Estimates for ideal, clean interfaces

La(111) on an YB-ended aluminium diboride-type YB2(11−21) substrate was studied in surrogate r²SCAN+rVV10 (remark: this method has passed no lab check, and failed one on pairs that react), where its reversible work per unit area to separate the interface into two free surfaces equals 2.5 J/m2. a La(0001) [P6_3/mmc]/Co2Si(001) [Pnma] stack was studied in surrogate r²SCAN+rVV10, where its work per unit area to separate the interface into two free surfaces equals 3.4 J/m2. Pmmn Ag3Sn(001) on P41212 TeO2(101) was studied in surrogate r²SCAN+rVV10 (remark: this method failed a lab check: work of separation), where its work per unit area to separate the interface into two free surfaces equals 0.53 J/m2. a Mo2GaC(0001) [P6_3/mmc]/Ag(111) [Fm-3m] stack was studied in surrogate r²SCAN+rVV10, where its work per unit area to separate the interface into two free surfaces equals 3.22 J/m2. Within surrogate r²SCAN+rVV10, a Zr(10-10) [P6_3/mmc]/InPS4(100) [I-4] stack (remark: this method failed a lab check: work of separation) is found to have a work per unit area to separate the interface into two free surfaces of 3.12 J/m2. Within surrogate r²SCAN+rVV10, a MoO2(10-1) [P2_1/c]/PdCoO2(0001) [R-3m] stack is found to have a work per unit area to separate the interface into two free surfaces of 2.69 J/m2. Within surrogate r²SCAN+rVV10, a PtTe(0001) [R-3m]/Sr3GaN3(0001) [P6_3/m] stack (remark: this method failed a lab check: work of separation) is found to have a work per unit area to separate the interface into two free surfaces of 0.68 J/m2. Within surrogate r²SCAN+rVV10, a PtS2(0001) [P-3m1]/SiC(111)A [F-43m] stack is found to have a work per unit area to separate the interface into two free surfaces of 1.65 J/m2. Within surrogate r²SCAN+rVV10, a ZrNi3(0001) [P6_3/mmc]/ZnSiO3(100) [C2/c] stack (remark: this method failed a lab check: work of separation) is found to have a work per unit area to separate the interface into two free surfaces of 2.4 J/m2. a CoSi(100) [P2_13]/NaCl(100) [Fm-3m] stack was studied in surrogate r²SCAN+rVV10 (remark: this method failed a lab check: work of separation), where its work per unit area to separate the interface into two free surfaces equals 0.38 J/m2. Within surrogate r²SCAN+rVV10, P63/mmc Cr2AlC(0001) on Pm-3m TbHg(111) is found to have a work per unit area to separate the interface into two free surfaces of 3.29 J/m2. La(001) on a tugarinovite-type MoO2(100) substrate was studied in surrogate r²SCAN+rVV10 (remark: this method has passed no lab check, and failed one on pairs that react), where its reversible work per unit area to separate the interface into two free surfaces equals 2.86 J/m2. Within surrogate r²SCAN+rVV10, a HfN(100) [Fm-3m]/PbI2(0001) [P6_3mc] stack (remark: this method failed a lab check: work of separation) is found to have a work per unit area to separate the interface into two free surfaces of 0.56 J/m2. P63/mmc Hf3Al3C5(0001) on P4/mmm FePt(101) was studied in surrogate r²SCAN+rVV10, where its work per unit area to separate the interface into two free surfaces equals 3.49 J/m2. a LiTl(110) [Pm-3m]/Li(100) [Im-3m] stack was studied in surrogate r²SCAN+rVV10, where its work per unit area to separate the interface into two free surfaces equals 1.03 J/m2. Within surrogate r²SCAN+rVV10, P212121 BeO2H2(001) on F-43m CdTe(110) is found to have a work per unit area to separate the interface into two free surfaces of 0.37 J/m2. Within surrogate r²SCAN+rVV10, P63/mmc NiAs(10-11) on P-6m2 WC(10-11) is found to have a work per unit area to separate the interface into two free surfaces of 3.49 J/m2. Ta(110) on a trigonal boria-type B2O3(01−11) substrate was studied in surrogate r²SCAN+rVV10 (remark: this method failed a lab check: a work of adhesion's change between two substrates), where its reversible work per unit area to separate the interface into two free surfaces equals 1.01 J/m2. a SiC2N4(100) [Pn-3m]/AgInO2(01-12) [R-3m] stack was studied in surrogate r²SCAN+rVV10, where its work per unit area to separate the interface into two free surfaces equals 0.94 J/m2. Within surrogate r²SCAN+rVV10, a Nb3Se4(11-20) [P6_3/m]/TiS2(0001) [P-3m1] stack (remark: this method failed a lab check: work of separation) is found to have a work per unit area to separate the interface into two free surfaces of 0.35 J/m2. a WC(11-20) [P-6m2]/Nb2B3(010) [Cmcm] stack was studied in surrogate r²SCAN+rVV10, where its work per unit area to separate the interface into two free surfaces equals 4.28 J/m2. a BaSnO3(110) [Pm-3m]/ZnSnP2(110) [I-42d] stack was studied in surrogate r²SCAN+rVV10, where its work per unit area to separate the interface into two free surfaces equals 1.38 J/m2. a FeNi3(100) [Pm-3m]/Hf(10-10) [P6_3/mmc] stack was studied in surrogate r²SCAN+rVV10, where its work per unit area to separate the interface into two free surfaces equals 4.82 J/m2. Within surrogate r²SCAN+rVV10, P6/mmm BaAg5(10-10) on Pnma Ni2Ge(100) is found to have a work per unit area to separate the interface into two free surfaces of 1.86 J/m2. Within surrogate r²SCAN+rVV10, a NiAs(10-11) [P6_3/mmc]/HfMo2(100) [Fd-3m] stack is found to have a work per unit area to separate the interface into two free surfaces of 4.02 J/m2. Within surrogate r²SCAN+rVV10, Fm-3m Co(111) on R-3m Ca2AsI(0001) (remark: this method failed a lab check: work of separation) is found to have a work per unit area to separate the interface into two free surfaces of 0.47 J/m2. Fm-3m Co2MnSn(111) on Imm2 Cu2GeTe3(101) was studied in surrogate r²SCAN+rVV10, where its work per unit area to separate the interface into two free surfaces equals 2.63 J/m2. Within surrogate r²SCAN+rVV10, a Ti(0001) [P6_3/mmc]/CoGe2(111) [Cmce] stack is found to have a work per unit area to separate the interface into two free surfaces of 4 J/m2. an IrSi(010) [Pnma]/Pt(100) [Fm-3m] stack was studied in surrogate r²SCAN+rVV10, where its work per unit area to separate the interface into two free surfaces equals 4.27 J/m2. Within surrogate r²SCAN+rVV10, a LuVO4(110) [I4_1/amd]/LiH(100) [Fm-3m] stack is found to have a work per unit area to separate the interface into two free surfaces of 0.43 J/m2. a TiAl(001) [P4/mmm]/MgTe2(100) [Pa-3] stack was studied in surrogate r²SCAN+rVV10 (remark: this method failed a lab check: work of separation), where its work per unit area to separate the interface into two free surfaces equals 2.7 J/m2. Within surrogate r²SCAN+rVV10, I4/mmm MoSi2(101) on P3121 Te(10-10) (remark: this method failed a lab check: work of separation) is found to have a work per unit area to separate the interface into two free surfaces of 1.4 J/m2.